Surrogate-model predictions

Compound, Theory, Remark, Result
Sc (0001)/SrMoO₃ (110), surrogate r2SCAN+rVV10, "this method has passed no lab check, and failed one on pairs that react", separation work 3.33 J/m^2
NbGa₃ (101) [I4/mmm] on Al (111) [Fm-3m], surrogate r2SCAN+rVV10, -, ideal work of separation (W_sep) 2.5 J/m^2
TiAl (101) [P4/mmm] on NbIr₃ (100) [Pm-3m], surrogate r2SCAN+rVV10, -, ideal work of separation (W_sep) 5.59 J/m^2
I-42m Cu2HgGeS4(110) on Fd-3m Si(110), surrogate r2SCAN+rVV10, -, ideal work of separation (W_sep) 1.9 J/m^2